Crystal & Symmetry & Case & Theory & Remark & Result \\
\hline
PbZr₀.₅Ti₀.₅O₃/Ba₀.₅Pb₀.₅SnO₃ heterojunction, pseudomorphic on LaSc₀.₂₅In₀.₇₅O₃(001) & - & - & an ML model of a dielectric-dependent hybrid with spin–orbit coupling & this method failed a lab check & valence-band edge of PbZr₀.₅Ti₀.₅O₃ above that of Ba₀.₅Pb₀.₅SnO₃ 0.9 eV \\
Sr₈Cu₄(AsO₄)₇(PO₄) & Pm, No. 6 & - & ML-r2SCAN+U & - & compression modulus 65 GPa \\
LiZn₄AlN₄ (021) surface & Pmmn, No. 59 & - & ML-DFT-r2SCAN & - & E_surf 1.2 J/m2 \\
amorphous As91Cr9 oxide & - & - & ML-DFT-HSE06 & a learned potential made the glass & predicted E_g (with band tails) 4.3 eV \\
non-crystalline Hf22.4Sr9.3Al5.6O62.6 & - & - & ML-r2SCAN+rVV10 & a learned potential made the glass & formation energy E_f -3.6 eV per atom \\
La4Rh3 on GaAs(001) & - & - & ML-DFT-r2SCAN & - & interface energy -1.2 J/m2 \\
K₂Sr₇Te₈ & P3̄m1, No. 164 & - & ML-DFT-r2SCAN & - & electronic contribution to the dielectric constant from r2SCAN 4.9 \\
Zr₂CBi (0001) surface & P6₃/mmc, No. 194 & - & ML-DFT-r2SCAN & - & E_surf 1.1 J/m2 \\
amorphous Si63Al20La17 oxynitride with 40% N & - & - & an ML model of a learned potential & - & density 3.6 g/cm³ \\
Rb₂AuSbS₄ (010) surface & Pbcm, No. 57 & from the bulk band edges & ML-r2SCAN+rVV10 & - & valence band maximum below the vacuum level 4.5 eV \\
MoCr4Ir & F-43m & - & ML-r2SCAN, quasi-harmonic to first order & - & α_V/3 at room temperature (r2SCAN) 6 ppm/°C \\
La₂NiC (001) surface & Cmcm, No. 63 & - & ML-DFT-r2SCAN & - & WF 2.6 eV \\